Estimates for ideal, clean interfaces

Gd2BiO2(001) on top of KI(100)
functional: ML-estimated r²SCAN+rVV10
remark: this method failed a lab check: work of separation
ideal work of separation: 0.55 J m⁻²

IrAs3(110) on top of RbTmS2(10-14)
functional: ML-estimated r²SCAN+rVV10
ideal work of separation: 0.95 J m⁻²